Surrogate-model predictions

[ML-predicted HSE06] monoclinic ZrO2, K on the Zr sublattice and Ba on the Zr sublattice on neighbouring sites: pair binding energy at total charge -5 = -0.38 eV
[ML-predicted HSE06] α-Al2O3, iron in place of one aluminum atom paired with potassium at an aluminum site: defect-pair binding energy for Fe_Al(0) + K_Al(0) → Fe_Al–K_Al(0) = 1.04 eV
[ML-HSE06] monoclinic HfO2, Na_Hf-O_Hf pair: pair binding energy at total charge -7 = -1.3 eV
[ML-estimated HSE06] α-GaN, S_N-Y_Ga complex: association energy for S_N(+1) + Y_Ga(0) → S_N–Y_Ga(+1) = -0.15 eV
[ML-HSE06] bixbyite In2O3, S on O's site next to Zr on In's site: fixed-charge binding energy (q = +3) = -0.81 eV
[estimated HSE06] 4H-SiC, one Cr atom in an interstitial position directly beside the Al-on-C substitution: binding energy of the neutral pair = 2.32 eV
[ML-predicted HSE06] β-Ga2O3, As substituting for O paired with a Sn_Ga substitution: pair binding energy at total charge +2 = -0.4 eV
[estimated HSE06 hybrid DFT] diamond cubic silicon, interstitial vanadium adjacent to Ge on a lattice site: pairing energy (positive = bound) for Fermi energy at mid-gap = 0.06 eV